These calculated values have been blurred a little, so none is exact

Formula, Space group, System, Functional, Remark, Result
β-Si3N4, P63/m, Ge on the Si sublattice and a single Ge atom replacing Si side by side, approximate HSE06, -, 0/-2 charge-state transition energy above the VBM 4.15 eV
polar orthorhombic HfO2, -, F_O-O_i pair, approximate HSE06, the host may rearrange around F_O–O_i(+2); the host may rearrange around F_O–O_i(+1), transition level above valence band (+2/+1) 0.41 eV
2H-WSe2, P63/mmc, one Re atom in place of a host W atom in the first coordination shell of the Cl-on-Se substitution, approximate HSE06, -, +2/+1 level relative to the VBM -0.09 eV
HfSiO4, I41/amd, nearest-neighbour configuration of a single O vacancy and the O monovacancy, approximate HSE06, -, E(-3/-4) − E_VBM 6.7 eV